Task: estimate the ML-r2SCAN+rVV10 result for ZrTiTe2Os2 (space group P-1).
Answer: density 10 g/cm³

Task: estimate the ML-r²SCAN result for orthorhombic CoAl2Ag (space group Cmcm).
Answer: density 6.5 g/cm³

Task: estimate the ML-r²SCAN result for orthorhombic Al5Hf16N12 (space group Pmma).
Answer: density 12 g/cm³

Q: What does ML-r²SCAN give for triclinic IrCu7Zn4 (space group P-1)?
A: The density is 10 g/cm³.

Q: What does ML-r²SCAN give for monoclinic La13Zn2SbPt8Au2 (space group C2/m)?
A: The density is 9 g/cm³.

Task: estimate the ML-r²SCAN result for tetragonal Mg5Zn4In10Ga3Sn8 (space group P4/mmm).
Answer: density 6.3 g/cm³

Task: estimate the ML-r2SCAN+U+rVV10 result for monoclinic SrGeVO5 (space group C2/c).
Answer: density 4.8 g/cm³

Q: What does ML-r²SCAN give for monoclinic ScMgCo4B4 (space group P2_1/m)?
A: The density is 5.8 g/cm³.